{"compound": "F1 Nb3 O7", "space_group": "Cmmm", "method": "ML-r2SCAN meta-GGA", "bulk/shear modulus ratio": 2.02}
{"compound": "B2 Ge1 La2 O8", "space_group": "Pbcn", "method": "ML-r2SCAN shifted to the HSE06 gap", "Δn(λ → ∞)": 0.0246}
{"compound": "Al1 C3 Ti4", "space_group": "P6_3/mmc", "method": "ML-r2SCAN meta-GGA", "single-crystal elastic constant C13 [GPa]": 77}
{"compound": "Y3Zr3NbN8", "space_group": "R-3m", "method": "ML-r2SCAN meta-GGA", "single-crystal elastic constant C13 [GPa]": 105}